Compound; Theory; Remark; Result
melt-quenched amorphous Ge₁₇Te₁₃Se₇₀ (at.%); ML-HSE; a learned potential made the glass; estimated bandgap energy with band tails omitted 2.09 eV
melt-quenched amorphous (SiO₂)₀.₇₁(Al₂O₃)₀.₂₄₅(Ta₂O₅)₀.₀₄₅; ML-r²SCAN; a learned potential made the glass; estimated energy gap including band tails 4.20 eV
amorphous Sb71Sr22Ta7 oxide; ML-HSE; a learned potential made the glass; estimated energy gap including band tails 3.82 eV
amorphous Si7Sb5S88; ML-r2SCAN+D3; a learned potential made the glass; estimated bandgap energy with band tails omitted 2.26 eV
melt-quenched amorphous Ga₁₂As₄₁Te₇Se₄₀ (at.%); ML-r2SCAN+D3; a learned potential made the glass; estimated bandgap energy with band tails omitted 1.45 eV
melt-quenched amorphous (SiO₂)₀.₆₃(Sc₂O₃)₀.₂₁₂(MgO)₀.₁₅₈; ML-HSE; a learned potential made the glass; estimated energy gap including band tails 5.57 eV
amorphous Si87Y8Sc5 oxynitride with 10% N; ML-r²SCAN; a learned potential made the glass; estimated energy gap including band tails 3.93 eV
melt-quenched amorphous (Al₂O₃)₀.₆(SiO₂)₀.₃₀₄(TiO₂)₀.₀₉₆; ML-r²SCAN; a learned potential made the glass; estimated energy gap including band tails 3.25 eV
amorphous Ta77La23 oxide; ML-r²SCAN; a learned potential made the glass; estimated energy gap including band tails 3.74 eV
amorphous Ge47Si26Ga4Te23; ML-r2SCAN+D3; a learned potential made the glass; estimated bandgap energy with band tails omitted 1.27 eV
melt-quenched amorphous As₁₄Sb₄₆Te₂₁Se₁₉ (at.%); ML-HSE; a learned potential made the glass; estimated bandgap energy with band tails omitted 1.30 eV
amorphous Ge7Sb10Ga6Se77; ML-r2SCAN+D3; a learned potential made the glass; estimated bandgap energy with band tails omitted 1.36 eV
amorphous Mg₀.₅₂Si₀.₃₁Ta₀.₁₇O₁.₅₆₅; ML-HSE; a learned potential made the glass; estimated energy gap including band tails 5.25 eV
melt-quenched amorphous (SiO₂)₀.₄₇₃(SrO)₀.₃₂₃(La₂O₃)₀.₀₇₅(MgO)₀.₁₂₉; ML-HSE; a learned potential made the glass; estimated energy gap including band tails 5.45 eV
melt-quenched amorphous Si₇Sb₈Se₈₅ (at.%); ML-r2SCAN+D3; a learned potential made the glass; estimated bandgap energy with band tails omitted 1.50 eV
amorphous As53Mg47 oxynitride with 33% N; ML-r²SCAN; a learned potential made the glass; estimated energy gap including band tails 2.67 eV
melt-quenched amorphous Ge₇As₂₆Se₂₃S₄₄ (at.%); ML-HSE; a learned potential made the glass; estimated bandgap energy with band tails omitted 2.64 eV
melt-quenched amorphous Ga₃₇Sb₁₅Te₃₃S₁₅ (at.%); ML-HSE; a learned potential made the glass; estimated bandgap energy with band tails omitted 1.78 eV
melt-quenched amorphous Si₀.₈₅Mg₀.₁₅O₁.₀₀₃N₀.₅₆₄; ML-r²SCAN; a learned potential made the glass; estimated energy gap including band tails 3.54 eV
melt-quenched amorphous Si₀.₆₁Sc₀.₂₆Ti₀.₀₈Y₀.₀₅O₀.₉₈₁N₀.₅₇₆; ML-HSE; a learned potential made the glass; estimated energy gap including band tails 3.51 eV
melt-quenched amorphous As₁₈Sb₂₃Te₅₉ (at.%); ML-r2SCAN+D3; a learned potential made the glass; estimated bandgap energy with band tails omitted 0.94 eV
melt-quenched amorphous Ga₈Ge₁₂Sb₃₁Se₁₆S₃₃ (at.%); ML-HSE; a learned potential made the glass; estimated bandgap energy with band tails omitted 1.83 eV
melt-quenched amorphous (SiO₂)₀.₄₃₅(MgO)₀.₃₈₈(La₂O₃)₀.₁₇₆; ML-HSE; a learned potential made the glass; estimated energy gap including band tails 5.50 eV
melt-quenched amorphous AlO₁.₂₄₅N₀.₁₇; ML-HSE; a learned potential made the glass; estimated energy gap including band tails 4.34 eV
melt-quenched amorphous Si₀.₆₇Ti₀.₃₃O₁.₇₆₉N₀.₁₅₄; ML-r²SCAN; a learned potential made the glass; estimated energy gap including band tails 2.62 eV
amorphous Si39Al26Sc22Ti13 oxynitride with 26% N; ML-r²SCAN; a learned potential made the glass; estimated energy gap including band tails 2.41 eV
melt-quenched amorphous Ge₁₂As₂₁Sb₄Se₆₃ (at.%); ML-r2SCAN+D3; a learned potential made the glass; estimated bandgap energy with band tails omitted 1.76 eV
melt-quenched amorphous La₀.₄₁Si₀.₃₂Al₀.₂₇O₀.₈₈₃N₀.₅₁₈; ML-r²SCAN; a learned potential made the glass; estimated energy gap including band tails 2.95 eV
amorphous As95Mg5 oxide; ML-r²SCAN; a learned potential made the glass; estimated energy gap including band tails 3.16 eV
amorphous Sr73Y16Si11 oxide; ML-r²SCAN; a learned potential made the glass; estimated energy gap including band tails 3.26 eV
melt-quenched amorphous (SiO₂)₀.₆₉₁(Y₂O₃)₀.₁₇(MgO)₀.₀₉₇(La₂O₃)₀.₀₄₂; ML-r²SCAN; a learned potential made the glass; estimated energy gap including band tails 4.59 eV
amorphous Si63Y24Mg13 oxynitride with 36% N; ML-r²SCAN; a learned potential made the glass; estimated energy gap including band tails 3.54 eV